Estimates, from a fitted model

For each compound: ML-estimated room-temperature resistivity [μΩ-cm]; ML-estimated bulk modulus [gigapascals]; ML-estimated θ_D [K]; ML-estimated energy of formation [eV/atom]; ML-estimated thermal conductivity κ [W/(m K)]
AuBiPr: 100 74 188 -0.81 1.36
YB3.85Ta0.15: 42 190 778 -0.61 32.6
Zn12Os4La: 78 130 297 -0.13 10.6
PbAlNa2: 220 27 195 -0.17 1.30
P2Pt5: 74 220 204 -0.41 11.3
Ta0.99Mo0.01: 16 200 255 -0.03 53
Ru16Ga7Ti6: 61 240 442 -0.61 15.1
La0.97S0.03: 110 28 147 -0.15 8.0
HgGa2: 24 56 157 -0.02 33.4
Pt3TaTe4: 77 45 164 -0.41 9.3